According to ML-r2SCAN, orthorhombic Nb2RuO6 (P21212) (for T = 300 K) has an isotopically pure lattice thermal conductivity of 6.9 W/(m K). According to ML-r2SCAN, orthorhombic KGeNbO5 (Pna21) (for T = 300 K) has an isotopically pure lattice thermal conductivity of 1.59 W/(m K).